Learned estimates of DFT results (not simulated directly):

Within ML-r2SCAN+rVV10, trigonal CoGaS$_{3}$ (space group P$\bar{3}$m1) is found to have an estimated least direct gap slope with log volume of 0.7 eV.
rhombohedral ZrW(PO$_{4}$)$_{3}$ (space group R3c) was studied in ML-r2SCAN+U, where its estimated least direct gap slope with log volume equals -1.3 eV.
Within ML-r2SCAN, orthorhombic Mg$_{2}$SbO$_{2}$(GaO$_{4}$) (space group Cmcm) is found to have an estimated least direct gap slope with log volume of -5.6 eV.
weberite Na$_{2}$NiGaF$_{7}$ was studied in ML-r2SCAN+U, where its estimated least direct gap slope with log volume equals -1.5 eV.
triclinic Cs$_{2}$Mn(PO$_{4}$)$_{2}$ (space group P1) was studied in ML-r2SCAN+U, where its estimated least direct gap slope with log volume equals -0.6 eV.
C6H14CaClN2O4 (space group P21/m) was studied in ML-r2SCAN+rVV10, where its estimated least direct gap slope with log volume equals 0.0 eV.
monoclinic PbV$_{5}$O$_{7}$ (space group P2$_{1}$/c) was studied in ML-r2SCAN+U, where its estimated least direct gap slope with log volume equals -0.3 eV.
Within ML-r2SCAN, triclinic CsH$_{2}$I$_{3}$O$_{9}$ (space group P1) is found to have an estimated least direct gap slope with log volume of 1.0 eV.
monoclinic BaPt(PaO$_{4}$)$_{2}$ (space group C2/m) was studied in ML-r2SCAN, where its estimated least direct gap slope with log volume equals -1.5 eV.
Within ML-r2SCAN+rVV10, orthorhombic Sb$_{4}$H$_{4}$AgF$_{4}$N$_{2}$FeO (space group Cmce) is found to have an estimated least direct gap slope with log volume of 1.8 eV.
Within ML-r2SCAN+U, orthorhombic Mn$_{9}$I$_{4}$Br$_{2}$O$_{6}$ (space group Pmma) is found to have an estimated least direct gap slope with log volume of 0.9 eV.
Within ML-r2SCAN, tetragonal La$_{2}$Nd$_{4}$Sn$_{6}$S$_{6}$O$_{15}$ (space group I4/mmm) (remark: 4f levels left out) is found to have an estimated least direct gap slope with log volume of -5.0 eV.
monoclinic SrCuTaS$_{4}$ (space group P2$_{1}$/m) was studied in ML-r2SCAN+rVV10, where its estimated least direct gap slope with log volume equals 1.1 eV.
Within ML-r2SCAN+rVV10, trigonal SrZnSe$_{2}$S$_{4}$ (space group P3c1) is found to have an estimated least direct gap slope with log volume of 0.9 eV.
Within ML-r2SCAN, monoclinic ordered Ta$_{0.75}$Nb$_{2.25}$O$_{5}$ (space group Cc) is found to have an estimated least direct gap slope with log volume of 0.4 eV.
rhombohedral ordered Zr$_{0.5}$Ti$_{1.5}$SnP$_{3}$O$_{12}$ (space group R3) was studied in ML-r2SCAN+U, where its estimated least direct gap slope with log volume equals -0.5 eV.
Within ML-r2SCAN+rVV10, orthorhombic RbKSe (space group Pnma) is found to have an estimated least direct gap slope with log volume of -3.7 eV.
Within ML-r2SCAN+U+rVV10, Mn3PdO8 (space group R-3m) is found to have an estimated least direct gap slope with log volume of 0.9 eV.
monoclinic Ba$_{2}$InSbO (space group P2$_{1}$/m) was studied in ML-r2SCAN+rVV10, where its estimated least direct gap slope with log volume equals 1.0 eV.
Mg2NiAgO6 (space group P21/m) was studied in ML-r2SCAN+U, where its estimated least direct gap slope with log volume equals -0.1 eV.
Within ML-r2SCAN, triclinic Ba$_{2}$TaN$_{3}$ (space group P$\bar{1}$) is found to have an estimated least direct gap slope with log volume of -0.2 eV.
CdGeAsF (space group P4/nmm) was studied in ML-r2SCAN, where its estimated least direct gap slope with log volume equals -0.1 eV.
triclinic Y$_{35}$ScMo$_{6}$O$_{72}$ (space group P1) was studied in ML-r2SCAN, where its estimated least direct gap slope with log volume equals 0.6 eV.
Within ML-r2SCAN+U, monoclinic Zn$_{3}$Mo$_{2}$O$_{8}$(TeO$_{3}$) (space group C2/m) is found to have an estimated least direct gap slope with log volume of 2.1 eV.
rhombohedral LaBCr2O6 (space group R3) was studied in ML-r2SCAN+U, where its estimated least direct gap slope with log volume equals -2.1 eV.
cubic Y(GaH$_{4}$)$_{3}$ (space group Fm$\bar{3}$c) was studied in ML-r2SCAN, where its estimated least direct gap slope with log volume equals 0.2 eV.
Within ML-r2SCAN+rVV10, monoclinic SrAgTaS$_{4}$ (space group P2$_{1}$/m) is found to have an estimated least direct gap slope with log volume of 1.7 eV.
monoclinic RbCuCl$_{3}$ (space group P2$_{1}$/c) was studied in ML-r2SCAN+rVV10, where its estimated least direct gap slope with log volume equals 1.0 eV.
Within ML-r2SCAN, monoclinic ScAl$_{5}$O$_{9}$ (space group P2$_{1}$/c) is found to have an estimated least direct gap slope with log volume of -4.1 eV.
Within ML-r2SCAN+U, monoclinic CrTi$_{2}$(PO$_{4}$)$_{3}$ (space group C2/c) is found to have an estimated least direct gap slope with log volume of 0.7 eV.
orthorhombic ordered Hg$_{0.25}$Cd$_{0.75}$S (space group Pmn2$_{1}$) was studied in ML-r2SCAN+rVV10, where its estimated least direct gap slope with log volume equals -2.0 eV.
monoclinic Cs$_{2}$H$_{2}$P$_{2}$O$_{7}$ (space group C2/c) was studied in ML-r2SCAN, where its estimated least direct gap slope with log volume equals -4.3 eV.